Estimates for ideal, clean interfaces

| crystal | functional | remark | W_sep [J m-2] |
|---|---|---|---|
| Imma BaAg2(011) on C2/m HgCdO2(11-1) | ML-r²SCAN+rVV10 | this method failed a lab check: work of separation | 1.2 |
| film of cubic Fe(110) on tetragonal ZnCN₂(110) | ML-r²SCAN+rVV10 | this method failed a lab check: work of separation | 1.2 |
| film of WC-type MoP(10-11) on hexagonal NbB₂(10-11) | ML-r²SCAN+rVV10 | - | 4.18 |
| Pb(001) bonded to AlF₃(01−12) | ML-r²SCAN+rVV10 | this method failed a lab check: a work of adhesion's change between two substrates | 0.25 |
| Pm-3m SmRh(111) on Pm-3m Sc3InN(111) | ML-r²SCAN+rVV10 | - | 3.05 |
| film of fluorite-type PtIn₂(110) on trigonal Se(10-10) | ML-r²SCAN+rVV10 | this method failed a lab check: work of separation | 0.96 |
| Cmcm ZrSi2(010) on P21/m TiS3(001) | ML-r²SCAN+rVV10 | this method failed a lab check: work of separation | 2.44 |
| P63mc GaN(10-10) on P4/nmm BaHI(001) | ML-r²SCAN+rVV10 | - | 0.29 |
| V(110) bonded to PtCoO₂(11−20) | ML-r²SCAN+rVV10 | this method has passed no lab check, and failed one on pairs that react | 4.65 |
| film of monoclinic Nb₂O₅(100) on hexagonal Al₅C₃N(0001) | ML-r²SCAN+rVV10 | - | 1.35 |
| film of orthorhombic AlInN₂(100) [wurtzite (11-20)] on tetragonal Bi₂OS₂(001) | ML-r²SCAN+rVV10 | - | 1.44 |
| film of orthorhombic TiSi(110) on cubic Sc₄C₃(110) | ML-r²SCAN+rVV10 | this method failed a lab check: work of separation | 2.67 |
| Sb(0001) bonded to W₂C(101) | ML-r²SCAN+rVV10 | this method has passed no lab check, and failed one on pairs that react | 1.76 |
| Cd(0001) on LaInO3(100) (orthorhombic perovskite structure) | ML-r²SCAN+rVV10 | this method failed a lab check: a work of adhesion's change between two substrates | 0.75 |
| film of WC-type ZrTe(11-20) on cubic ScPt(110) | ML-r²SCAN+rVV10 | - | 1.8 |
| Ag(001) bonded to KBr(001) | ML-r²SCAN+rVV10 | this method failed a lab check: a work of adhesion's change between two substrates | 0.38 |